Surrogate-model predictions

- 4H-SiC, P_Si-Li_i pair: estimated HSE06 (remark: shallow levels aren't counted) transition level above valence band (+2/0) 2.4 eV
- o-HfO2 (Pca21), complex of tungsten on the hafnium site and tungsten in place of one hafnium atom: ML-estimated HSE06 (remark: shallow levels aren't counted) transition level above valence band (+4/+3) 2.66 eV